formula  symmetry  method  E_coh (SOC) [eV/atom]
PtAu3H  R3m  ML-DFT (r2SCAN)  3.6
Hf2ZrCo2Si3  Cmcm  ML-DFT (r2SCAN)  5.9
LiPdPt  Cmcm  ML-DFT (r2SCAN)  4.1
Ga2Al2As2O9  Pbam  ML-DFT (r2SCAN)  5.2